Estimates, from a fitted model

Columns: ML-estimated melting temperature T_m [K]; ML-estimated Debye temperature [K]; ML-estimated volume per atom [Å³ per atom]; ML-estimated formation enthalpy [eV per atom]; ML-estimated thermal conductivity [W/(m K)]
Cd2BiTaO6 = 1535 335 13.45 -1.92 1.30
CaS5 = 693 260 23.9 -0.78 1.98
cesium lead chloride Cs<sub>3</sub>PbCl<sub>5</sub> = 870 124 37.8 -1.92 0.353
potassium lead fluoride KPbF<sub>3</sub> = 883 210 19.56 -2.57 1.10
K3C2I3Br8 = 487 113 34.5 -0.73 0.466
LaBrO<sub>3</sub> = 1115 286 16.33 -1.86 1.46
cadmium strontium fluoride Cd<sub>0.85</sub>Sr<sub>0.15</sub>F<sub>2</sub> = 1262 315 13.44 -2.70 1.64
SbI<sub>5</sub> = 424 98.6 44.0 -0.17 0.486
CsH4S2N3 = 424 190 15.76 -0.16 1.30
germanium carbide = 2030 741 11.92 0.12 536
Rb<sub>3</sub>As<sub>2</sub>I<sub>9</sub> = 758 117 42.4 -0.83 0.336
BaGa<sub>4</sub>Se<sub>5.6</sub>S<sub>1.4</sub> = 1297 232 25.5 -1.11 0.66
Zr-Ti compound ZrTi<sub>2</sub> = 1720 305 19.58 -0.04 16.3
Sc3Sn0.98Sb0.02 = 1884 315 23.1 -0.59 4.84
lithium telluride LiTe = 870 195 25.2 -0.83 2.28
Zr-Ta compound Zr<sub>8</sub>Ta<sub>3</sub> (Pnma) = 1829 178 21.8 -0.05 10.9
fluorine = 78.0 157 15.15 -0.22 2.33
potassium hexachloroplumbate = 671 152 28.7 -1.51 0.80
calcium oxide CaO<sub>6</sub> = 586 310 14.09 -0.84 1.99
Ca6TiO8 = 2383 615 13.53 -3.33 3.85
NdSiAu = 1717 261 21.5 -0.86 8.5
CaFe2S4 = 1210 293 20.1 -1.03 3.04
cesium samarium iodide Cs<sub>5</sub>SmI<sub>8</sub> = 927 101 51.2 -1.76 0.409
TiCs<sub>5</sub>I<sub>3</sub>Br<sub>6</sub> = 743 106 42.4 -1.77 0.347
Rb3DyBr6 = 1026 126 39.5 -2.11 0.64
sodium potassium neodymium oxide Na<sub>0.06</sub>K<sub>0.94</sub>NdO<sub>2</sub> = 2032 362 17.57 -2.92 2.92
lithium dysprosium tungsten oxide Li<sub>3</sub>DyWO<sub>6</sub> = 1536 416 10.95 -2.71 1.85
potassium scandium bromide K<sub>3</sub>ScBr<sub>6</sub> = 919 158 34.3 -2.02 0.86
Tb-Ru-Al compound Tb<sub>26</sub>Ru<sub>8</sub>Al<sub>9</sub> = 1235 218 24.4 -0.45 1.09
TiGa = 1736 452 15.97 -0.48 29.7
Rb2HfBr6 = 1055 130 33.9 -1.93 0.60
Li2MgF4 = 1068 582 10.03 -3.52 5.7